These calculated values have been blurred a little, so none is exact.

The approximate r2SCAN+rVV10 with HSE06 band edges functional places the electron barrier from the substrate into the film for iron monosilicide (110) (P2$_1$3) grown on antimony trisulfide (100) (Pnma) at 0.5 eV.
For I-42m Ag2BaGeS4(110) on P42/nmc ZrO2(100), the electron barrier from the substrate into the film expected from approximate r2SCAN+rVV10 with HSE06 band edges is about -0.39 eV.
The predicted electron barrier from the substrate into the film for hafnium oxide (101) (P4$_2$/nmc) grown on zinc tin antimonide (101) (I$\bar{4}$2d), using approximate r2SCAN+rVV10 with HSE06 band edges, is 1.03 eV.
Result for Ca$_2$PI (0001) (R$\bar{3}$m) grown on tungsten disulfide (0001) (P6$_3$/mmc), approximate r2SCAN+rVV10 with HSE06 band edges level, electron barrier from the substrate into the film: 0.56 eV.
[approximate r2SCAN+rVV10 with HSE06 band edges] The electron barrier from the substrate into the film for I-42d CdSnP2(100) on Cmcm Sr3Sn2O7(100) is 0.49 eV.
The short answer is that the approximate r2SCAN+rVV10 with HSE06 band edges electron barrier from the substrate into the film for magnesium fluoride (110) (P4$_2$/mnm) grown on boron arsenide (111)B (F$\bar{4}$3m) is about 2.03 eV.
The approximate r2SCAN+rVV10 with HSE06 band edges electron barrier from the substrate into the film for magnesium antimonate (100) (P4$_2$/mnm) grown on BaAgSb (10$\bar{1}$0) (P6$_3$/mmc) is about 0.13 eV.
With exchange and correlation described by approximate r2SCAN+rVV10 with HSE06 band edges, the electron barrier from the substrate into the film for Cu$_3$VS$_4$ (110) (P$\bar{4}$3m) grown on tungsten disulfide (0001) (P6$_3$/mmc) is 0.66 eV.
The approximate r2SCAN+rVV10 with HSE06 band edges value of the electron barrier from the substrate into the film for ErNiSb (110) (F$\bar{4}$3m) grown on boron phosphide (110) (F$\bar{4}$3m) (remark: 4f levels left out) is -1.36 eV.
If you need the electron barrier from the substrate into the film for tin dioxide (101) (P4$_2$/mnm) grown on zirconium silicate (110) (I4$_1$/amd), approximate r2SCAN+rVV10 with HSE06 band edges gives -4.2 eV.
We consider magnesium telluride (10$\bar{1}$0) (P6$_3$mc) grown on carbon (111) (Fd$\bar{3}$m), for which the approximate r2SCAN+rVV10 with HSE06 band edges electron barrier from the substrate into the film is about -0.8 eV.
With exchange and correlation described by approximate r2SCAN+rVV10 with HSE06 band edges, the electron barrier from the substrate into the film for Cmcm MgTi2O5(023) on Cmcm Ta3N5(023) is -0.2 eV.
Within the approximate r2SCAN+rVV10 with HSE06 band edges approximation, the electron barrier from the substrate into the film for lanthanum oxyfluoride (100) (P4/nmm) grown on zinc orthostannate (001) (Imma) [spinel (100)] takes the value 2.70 eV.
Evaluating the electron barrier from the substrate into the film for indium(I) iodide (010) (Cmcm) grown on 4H silicon carbide (10$\bar{1}$0) with approximate r2SCAN+rVV10 with HSE06 band edges gives about -0.3 eV.
For a system consisting of strontium selenide (100) (Fm$\bar{3}$m) grown on tantalum oxynitride (100) (P2$_1$/c), the approximate r2SCAN+rVV10 with HSE06 band edges electron barrier from the substrate into the film is about 1.15 eV.
Entry for R-3m NaScO2(0001) on I41/amd SrCu2O2(100): approximate r2SCAN+rVV10 with HSE06 band edges electron barrier from the substrate into the film = about 1.0 eV.
The table lists the approximate r2SCAN+rVV10 with HSE06 band edges electron barrier from the substrate into the film for potassium chloride (110) (Fm$\bar{3}$m) grown on copper gallium telluride (110) (I$\bar{4}$2d) as about 0.84 eV.
